Approximate values from a learned model

compound & symmetry & system & method & remark & transition level above valence band (0/-1) [eV] \\
\hline
BeInAlTe$_{4}$ & #82 & $\mathrm{Mg_{In}}$ & ML-hybrid DFT (HSE06) & further charges may be stable & 0.06 \\